Values estimated by a neural network for known or invented materials (not calculations)

Calculations on K6TeAs2O11 (space group P21/c, no. 14) (for T = 300 K) with ML-DFT (r2SCAN) yield a lattice contribution to thermal conductivity in the isotopically pure limit of 0.67 W/(m K).
Calculations on K2ThCl6 (space group P-62m, no. 189) with ML-DFT (r2SCAN) yield a r2SCAN-BTE orientationally averaged lattice thermal conductivity at room temperature in the isotopically pure limit of 0.69 W/(m K).
With ML-r2SCAN+rVV10, we obtain for YMgSc3S7 (space group Pm, no. 6) a r2SCAN-BTE orientationally averaged lattice thermal conductivity at room temperature in the isotopically pure limit of 2.96 W/(m K).
With ML-r2SCAN+rVV10, we obtain for YbTh3SnPb3I22 (space group Im-3, no. 204) (for T = 300 K) a lattice contribution to thermal conductivity in the isotopically pure limit of 0.250 W/(m K).